Mg6InAg5 (Cmmm) | ML-r²SCAN | formation energy with spin-orbit coupling -0.21 eV/atom
CaYV3Ga6O19 (P2/c) | ML-HSE | estimated least direct gap 4.38 eV